Surrogate-model predictions

{"compound": "Im-3m Ta(110) on Pm-3m LaCd(100)", "method": "surrogate r2SCAN+rVV10", "work of separation (WoS) [J/m2]": 2.5}
{"compound": "Hf3Ge2 (100) [P4/mbm]/Ge (100) [Fd-3m] interface", "method": "surrogate r2SCAN+rVV10", "remark": "this method failed a lab check: work of separation", "work of separation (WoS) [J/m2]": 2.5}
{"compound": "Pt2Ge (10-11) [P-62m]/RbBr (100) [Fm-3m] interface", "method": "surrogate r2SCAN+rVV10", "remark": "this method failed a lab check: work of separation", "work of separation (WoS) [J/m2]": 0.4}
{"compound": "Al2O3 (0001) [R-3c]/Nd2O2S (0001) [P-3m1] interface", "method": "surrogate r2SCAN+rVV10", "work of separation (WoS) [J/m2]": 1.9}
{"compound": "K (110) coating on TiSi-terminated Ti5Si3 (0001)", "method": "surrogate r2SCAN+rVV10", "remark": "this method has passed no lab check, and failed one on pairs that react", "interfacial cleavage energy [J/m2]": 1}
{"compound": "Ti2N (110) [P42/mnm]/ScVO4 (100) [I41/amd] interface", "method": "surrogate r2SCAN+rVV10", "remark": "this method failed a lab check: work of separation", "work of separation (WoS) [J/m2]": 3.2}
{"compound": "Ti2AlC (0001) [P63/mmc]/WSe2 (0001) [P63/mmc] interface", "method": "surrogate r2SCAN+rVV10", "remark": "this method failed a lab check: work of separation", "work of separation (WoS) [J/m2]": 1.7}
{"compound": "RbAlF4 (100) [P4/mbm]/RbDyS2 (10-11) [R-3m] interface", "method": "surrogate r2SCAN+rVV10", "work of separation (WoS) [J/m2]": 0.5}
{"compound": "BaBr2 (001) [Pnma]/PbBr2 (001) [Pnma] interface", "method": "surrogate r2SCAN+rVV10", "work of separation (WoS) [J/m2]": 0.6}
{"compound": "I41/amd ZrSiO4(100) on P-3m1 Sm2O2S(0001)", "method": "surrogate r2SCAN+rVV10", "work of separation (WoS) [J/m2]": 1.6}
{"compound": "YP (100) [Fm-3m]/Mo2B (001) [I4/mcm] interface", "method": "surrogate r2SCAN+rVV10", "work of separation (WoS) [J/m2]": 3.3}
{"compound": "Mo (110) [Im-3m]/Rh2S3 (001) [Pbcn] interface", "method": "surrogate r2SCAN+rVV10", "remark": "this method failed a lab check: work of separation", "work of separation (WoS) [J/m2]": 3.3}